Rough figures, taken from calculations and perturbed at random

{"formula": "SiC", "case": "Ni interstitial in charge state 0, 3C", "xc": "approximate r2SCAN", "rate-limiting migration barrier (in all three dimensions) [eV]": 2.62}
{"formula": "Si3N4", "case": "B on interstitial sites in charge state -1, β-phase", "xc": "approximate HSE06", "migration barrier (along [0 0 1]) [eV]": 0.59}
{"formula": "ZnO", "sg": "P63mc", "case": "Mn migration by the interstitial mechanism, wurtzite, charge +2, unpaired electrons: 5", "xc": "approximate r2SCAN", "migration enthalpy (in all three dimensions) [eV]": 1.11}
{"formula": "BAs", "sg": "F-43m", "case": "H in interstitial configuration, q = -1, zinc-blende", "xc": "approximate HSE06", "migration energy (in all three dimensions) [eV]": 0.73}
{"formula": "In0.5Ga0.5As, with In and Ga in alternate (001) planes (the real alloy is mostly random)", "case": "+2 state of interstitially diffusing Fe, unpaired electrons: 4", "xc": "approximate r2SCAN", "remark": "The search reached its limit of time before it had tried every likely hop, so a lower path is likelier than usual", "rate-limiting migration barrier (within the (0 0 1) plane) [eV]": 0.1}